These calculated values have been blurred a little, so none is exact

formula & space group & case & functional & remark & result \\
\hline
monoclinic HfO2 & - & Sc atom occupying a Hf site next to Sn at a Hf site & approximate HSE06 & - & binding energy for Sc_Hf(-1) + Sn_Hf(0) → Sc_Hf–Sn_Hf(-1) -0.19 eV \\
wurtzite BeO & - & +4 state of Zr atom at an interstitial site & approximate r2SCAN & In r2SCAN a form with the displaced host atom further from the guest, or the host further rearranged, lies up to 0.1 eV below the lowest compact form & migration barrier (in all three dimensions) 1.63 eV \\
hexagonal BN & - & B on N's site next to N on B's site & approximate HSE06 & - & transition level above valence band (0/-2) 2.64 eV \\
diamond-cubic Ge & Fd-3m & phosphorus in place of one germanium atom paired with a F_i interstitial & approximate HSE06 & - & binding energy when E_F lies at mid-gap 0.41 eV \\
α-quartz SiO2 & - & P on Si's site next to a vacancy of Si & approximate HSE06 & P_Si–v_Si(+1) may not be converged & binding energy of the complex formed via P_Si(+1) + v_Si(0) → P_Si–v_Si(+1) 0.94 eV \\
wurtzite AlN & P63mc & Mg_Al-H_i complex & approximate HSE06 & - & binding energy, neutral complex from neutral partners 4.7 eV \\
beta-Ga2O3 & C2/m & nearest-neighbor pair of a vacancy on the O site and S in place of one O atom & approximate HSE06 & S_O–v_O(+6) may not be converged; the host may rearrange around S_O–v_O(+6) & transition level above valence band (+6/+4) 0.66 eV \\
WS2 & P63/mmc & interstitial As atoms, q = -1, bulk 2H & approximate r2SCAN & In r2SCAN a form with the displaced host atom further from the guest, or the host further rearranged, lies up to 0.3 eV below the lowest compact form & activation energy for migration (within the (0 0 1) plane) 0.93 eV \\
silicon & - & As substituting for Si next to a C atom at an interstitial site & approximate HSE06 & - & +1/0 level relative to the VBM 0.49 eV \\
zincite (ZnO) & - & interstitial H paired with Mg occupying one Zn site at nearest-neighbour distance & approximate HSE06 & - & binding energy for all-neutral constituents 0.34 eV \\
β-Si3N4 & - & first-neighbour pair formed by B on the Si sublattice and C at a site normally held by N & approximate HSE06 & - & binding energy (positive if they attract) (between neutral defects) 1.46 eV \\
4H-SiC & P63mc & N occupying one C site with the Si vacancy as its nearest neighbour & approximate HSE06 & N_C–v_Si can rearrange into a lower defect & charge transition level (+1/0) below the conduction band minimum 2.92 eV \\
quartz-type GeO2 & - & N on O's site next to Y on Ge's site & approximate HSE06 & N_O–Y_Ge can rearrange into a lower defect; Y_Ge can rearrange into a lower defect & defect-pair binding energy for N_O(0) + Y_Ge(0) → N_O–Y_Ge(0) 0.97 eV \\
InGaZnO4 & P2/m & single Zn atom replacing Ga with a single In vacancy as its nearest neighbour, an ordered alloy & approximate HSE06 & Zn_Ga–v_In(-4) can rearrange into a lower defect; Zn_Ga–v_In(-4) may not be converged; Zn_Ga–v_In can rearrange into a lower defect & complex binding energy for total charge -4 -1.06 eV \\
HfZrO4 & Pc & complex of an yttrium atom occupying a hafnium site and a vacant oxygen site, an ordered alloy & approximate HSE06 & - & binding energy with the Fermi level at the conduction band's bottom -0.35 eV \\
cubic Y2O3 & - & N on O's site & approximate HSE06 & - & transition level above valence band (+2/0) 1.76 eV \\
ZrO2 & P21/c & Ti_int(+2), monoclinic & approximate HSE06 & If the spin changes on the way, to 2 unpaired electrons, the barrier in HSE06 could be as low as 2.35 eV & hopping barrier for long-range diffusion (along [1 0 1]) 2.79 eV \\
La2O3 & P-3m1 & B hopping via vacancies, hexagonal, on La's site, paired with a vacancy of La, charge -3 & approximate r2SCAN & - & migration barrier (within the (0 0 1) plane) 1.55 eV \\
α-GaN & - & Ca_Ga-Ca_Ga complex & approximate HSE06 & the host may rearrange around Ca_Ga–Ca_Ga(+1) & fixed-charge binding energy for Ca_Ga(0) + Ca_Ga(+1) → Ca_Ga–Ca_Ga(+1) 0.56 eV \\
ZrSiO4 & I41/amd & first-neighbour pair formed by a vacancy on the O sublattice and substitutional N on the O site & approximate HSE06 & - & energy released by the reaction N_O(0) + v_O(+2) → N_O–v_O(+2) 0.51 eV \\
fluorite CaF2 & - & O on F's site next to a vacancy of Ca & approximate HSE06 & the host may rearrange around O_F–v_Ca(-1); O_F–v_Ca can rearrange into a lower defect; the host may rearrange around O_F(+1) & energy gain upon O_F(+1) + v_Ca(-2) → O_F–v_Ca(-1) 1.78 eV \\